Estimates for ideal, clean interfaces

{"formula": "RbTmS2(0001) (R-3m)/Al4C3(0001) (R-3m)", "xc": "ML-estimated r2SCAN+rVV10", "interface separation energy [J m⁻²]": 0.21}
{"formula": "P63/mcm Y5Ge3(0001) on I4/mcm Ta2Si(112)", "xc": "ML-estimated r2SCAN+rVV10", "interface separation energy [J m⁻²]": 2.88}
{"formula": "ZrN(100) (Fm-3m)/Zr9S2(001) (I4_1/amd)", "xc": "ML-estimated r2SCAN+rVV10", "interface separation energy [J m⁻²]": 2.65}
{"formula": "LaRu2(100) (Fd-3m)/CuAl(001) (C2/m)", "xc": "ML-estimated r2SCAN+rVV10", "interface separation energy [J m⁻²]": 3.18}
{"formula": "TaB(111) (Cmcm)/ScPt(110) (Pm-3m)", "xc": "ML-estimated r2SCAN+rVV10", "interface separation energy [J m⁻²]": 3.69}
{"formula": "Na(100) (Im-3m)/CaHI(001) (P4/nmm)", "xc": "ML-estimated r2SCAN+rVV10", "remark": "this method failed a lab check: work of separation", "interface separation energy [J m⁻²]": 0.17}
{"formula": "Cu(100) (Fm-3m)/GeO2(100) (P4_2/mnm)", "xc": "ML-estimated r2SCAN+rVV10", "remark": "this method failed a lab check: work of separation", "interface separation energy [J m⁻²]": 0.85}
{"formula": "Fd-3m NdPt2(110) on Fd-3m La2Zr2O7(110)", "xc": "ML-estimated r2SCAN+rVV10", "remark": "this method failed a lab check: work of separation", "interface separation energy [J m⁻²]": 1.33}
{"formula": "P6222 TaGe2(0001) on P-3m1 CaI2(0001)", "xc": "ML-estimated r2SCAN+rVV10", "remark": "this method failed a lab check: work of separation", "interface separation energy [J m⁻²]": 0.31}
{"formula": "WSi2(110) (I4/mmm)/RuB2(110) (Pmmn)", "xc": "ML-estimated r2SCAN+rVV10", "interface separation energy [J m⁻²]": 3.63}
{"formula": "W(111) (Im-3m)/PtCoO2(0001) (R-3m)", "xc": "ML-estimated r2SCAN+rVV10", "interface separation energy [J m⁻²]": 6.49}
{"formula": "V3B4(001) (Immm)/Sn(101) (I4_1/amd)", "xc": "ML-estimated r2SCAN+rVV10", "interface separation energy [J m⁻²]": 3.28}
{"formula": "NbTe2(20-1) (C2/m)/Zn2PN3(100) (Cmc2_1)", "xc": "ML-estimated r2SCAN+rVV10", "remark": "this method failed a lab check: work of separation", "interface separation energy [J m⁻²]": 0.47}
{"formula": "Sr3P2O8(0001) (R-3m)/Ba2PCl(01-12) (R-3m)", "xc": "ML-estimated r2SCAN+rVV10", "interface separation energy [J m⁻²]": 0.65}
{"formula": "ThGe(100) (Fm-3m)/NbSb2(20-1) (C2/m)", "xc": "ML-estimated r2SCAN+rVV10", "interface separation energy [J m⁻²]": 1.44}
{"formula": "Y2BiO2(001) (I4/mmm)/CaS(100) (Fm-3m)", "xc": "ML-estimated r2SCAN+rVV10", "remark": "this method failed a lab check: work of separation", "interface separation energy [J m⁻²]": 1.09}
{"formula": "Ru5Si3(110) (Pbam)/TmAu(110) (Pm-3m)", "xc": "ML-estimated r2SCAN+rVV10", "interface separation energy [J m⁻²]": 3.47}
{"formula": "Th3P4(110) (I-43d)/KDyS2(10-14) (R-3m)", "xc": "ML-estimated r2SCAN+rVV10", "interface separation energy [J m⁻²]": 0.82}
{"formula": "HfSi2(021) (Cmcm)/LiI(110) (Fm-3m)", "xc": "ML-estimated r2SCAN+rVV10", "remark": "this method failed a lab check: work of separation", "interface separation energy [J m⁻²]": 0.32}
{"formula": "ScS(100) (Fm-3m)/Na2HgO2(001) (I4/mmm)", "xc": "ML-estimated r2SCAN+rVV10", "remark": "this method failed a lab check: work of separation", "interface separation energy [J m⁻²]": 1.1}
{"formula": "HfSi(001) (Pnma)/NiGe(101) (Pnma)", "xc": "ML-estimated r2SCAN+rVV10", "interface separation energy [J m⁻²]": 3.15}
{"formula": "NbP(101) (I4_1md)/TaAs2(20-1) (C2/m)", "xc": "ML-estimated r2SCAN+rVV10", "interface separation energy [J m⁻²]": 2.14}
{"formula": "Li(100) (Im-3m)/Pd3Sn(100) (Pm-3m)", "xc": "ML-estimated r2SCAN+rVV10", "interface separation energy [J m⁻²]": 2.85}
{"formula": "R-3m Bi4Se3(0001) on P6/mmm LaZn5(0001)", "xc": "ML-estimated r2SCAN+rVV10", "interface separation energy [J m⁻²]": 1.29}
{"formula": "Be(0001) (P6_3/mmc)/NbTe4(100) (P4/mcc)", "xc": "ML-estimated r2SCAN+rVV10", "interface separation energy [J m⁻²]": 0.55}
{"formula": "Al(100) (Fm-3m)/ZrTe(11-20) (P-6m2)", "xc": "ML-estimated r2SCAN+rVV10", "interface separation energy [J m⁻²]": 1.49}
{"formula": "Ru2Si(010) (Pnma)/W(110) (Pm-3n)", "xc": "ML-estimated r2SCAN+rVV10", "interface separation energy [J m⁻²]": 5.35}
{"formula": "MnIr(112) (P4/mmm)/ZrGe2(001) (Cmcm)", "xc": "ML-estimated r2SCAN+rVV10", "interface separation energy [J m⁻²]": 3.37}
{"formula": "Mg(0001) deposited on BeAl2O4(101) (olivine structure)", "xc": "ML-estimated r2SCAN+rVV10", "remark": "this method failed a lab check: a work of adhesion's change between two substrates", "work of interfacial separation per unit area [J m⁻²]": 1.25}
{"formula": "Rh(111) deposited on WO2(111) (tugarinovite structure)", "xc": "ML-estimated r2SCAN+rVV10", "remark": "this method has passed no lab check, and failed one on pairs that react", "work of interfacial separation per unit area [J m⁻²]": 2.53}
{"formula": "Si3N4(10-10) (P31c)/Sb2S3(100) (Pnma)", "xc": "ML-estimated r2SCAN+rVV10", "interface separation energy [J m⁻²]": 1.34}
{"formula": "P4/mbm Nb3B2(100) on I41/amd ZrSiO4(100)", "xc": "ML-estimated r2SCAN+rVV10", "remark": "this method failed a lab check: work of separation", "interface separation energy [J m⁻²]": 2.15}